Task: estimate the ML-r²SCAN result for BaCo2GeAs (space group I4mm).
Answer: predicted energy gap 0.0 eV

Task: estimate the ML-r²SCAN result for a neutral missing gold atom ($\mathrm{v_{Au}}$) in Au$_{2}$Ga (space group Pnma) (Au-rich regime).
Answer: E$_{form}$ 0.3 eV

Q: What does ML-r²SCAN give for Hf$_{4}$N$_{3}$O$_{4}$P$_{4}$S$_{8}$Ta (space group C2/c)?
A: The electronic contribution to the dielectric constant from r2SCAN is 6.1.

Task: estimate the ML-r²SCAN+rVV10 result for NbGa$_{3}$(101) grown on AgGaTe$_{2}$(110) (remark: this method failed a lab check).
Answer: W$_{sep}$ 1.4 J/m^2

Task: estimate the ML-HSE result for BiZr4S3 (space group Cmcm).
Answer: predicted energy gap 0.0 eV

Task: estimate the ML-r²SCAN result for amorphous Al95Pt5 oxide (remark: a learned potential made the glass).
Answer: static relative permittivity 9

Q: What does ML-HSE give for amorphous 88SiO$_{2}$·12SrO (remark: a learned potential made the glass)?
A: The predicted band gap (tail states included) is 5.5 eV.

Task: estimate the ML-HSE result for a (1 1 0)-oriented barium dititanate surface (space group C2/m) (from the bulk band edges).
Answer: VBM depth below vacuum 6.2 eV

Q: What does ML-r²SCAN give for Ta4Rh (space group I4/m)?
A: The predicted energy gap is 0.0 eV.

Q: What does ML-r²SCAN+rVV10 give for CuAu(101) deposited on Pt-terminated PtCoO$_{2}$(0001) (remark: this method failed a lab check)?
A: The W$_{sep}$ is 4.3 J/m^2.

Task: estimate the ML-r²SCAN+rVV10 result for amorphous 48.5ZnO·21.2Ta$_{2}$O$_{5}$·21.8WO$_{3}$·8.5SnO$_{2}$ (remark: a learned potential made the glass).
Answer: density (d) 6.8 g/cm^3

Task: estimate the ML-r²SCAN+rVV10 with HSE06 band edges result for S vacancy in InS (space group I4/mmm) (in the growth that favours it most) (remark: further charges may be stable).
Answer: midgap formation energy 0.4 eV